Estimated by a model fitted to DFT

4H-silicon carbide, aluminum–potassium complex (Al_C–K_i)
functional: ML-HSE06
complex binding energy for neutral pair from neutral constituents (positive means attraction): 2.63 eV

CuAu-type InGaAs2, copper–potassium complex (Cu_i–K_i), alloy in an ordered configuration
functional: estimated HSE06
complex binding energy for Cu_i^+ + K_i^+ → (Cu_i–K_i)^2+ (positive means attraction): -0.19 eV

rhombohedral LaAlO3 (R-3c), Be on Al's site next to a vacancy of O
functional: estimated HSE06
complex binding energy for Be_Al^0 + Va_O^2+ → (Be_Al–Va_O)^2+ (positive means attraction): 0.79 eV

AlN (aluminum nitride), silicon–nickel complex (Si_Al–Ni_i)
functional: ML-estimated HSE06
complex binding energy for Si_Al^+ + Ni_i^0 → (Si_Al–Ni_i)^+ (positive means attraction): 0.2 eV

2H-tungsten diselenide, manganese–vacancy complex (MnW–VSe)
functional: surrogate HSE06
complex binding energy for neutral pair from neutral constituents (positive means attraction): 0.41 eV

ZnO (zinc oxide), fluorine–fluorine complex (F_O–F_i)
functional: surrogate HSE06
complex binding energy for neutral pair from neutral constituents (positive means attraction): 3.03 eV

monoclinic HfO2 (P21/c), Mo on Hf's site next to interstitial Hf
functional: ML-predicted HSE06
complex binding energy for Mo_Hf^0 + Hf_i^2+ → (Mo_Hf–Hf_i)^2+ (positive means attraction): 1.38 eV

corundum (aluminum oxide), zirconium–chromium complex (Zr_Al–Cr_i)
functional: ML-estimated HSE06
complex binding energy for EF at the VBM (positive means attraction): -1.18 eV